Estimated by a model fitted to DFT

monoclinic HfO2 (P21/c), Sn on Hf's site next to interstitial Fe
functional: ML-estimated HSE06 hybrid DFT
pairing energy (> 0 is attractive) for Sn_Hf⁰ + Feᵢ⁺ -> (Sn_Hf-Feᵢ)⁺: 0.17 eV

alpha-Al2O3 (R-3c), Fe on Al's site next to interstitial H
functional: ML-predicted HSE06 hybrid DFT
pairing energy (> 0 is attractive) for Fe_Al⁻ + Hᵢ⁻ -> (Fe_Al-Hᵢ)²⁻: 0.37 eV

SiC (P6₃mc), I diffusing interstitially, 4H, singly negative
functional: ML-r2SCAN meta-GGA
migration barrier: 1.34 eV

wurtzite GaN (P6₃mc), P-Sb pair (PN–SbGa)
functional: surrogate HSE06 hybrid DFT
pairing energy (> 0 is attractive) for P_N⁰ + Sb_Ga²⁺ -> (P_N-Sb_Ga)²⁺: 0.03 eV

baddeleyite (ZrO₂), F-Mn pair (Fᵢ–Mnᵢ)
functional: surrogate HSE06 hybrid DFT
pairing energy (> 0 is attractive) for Fᵢ⁰ + Mnᵢ⁴⁺ -> (Fᵢ-Mnᵢ)⁴⁺: 0.23 eV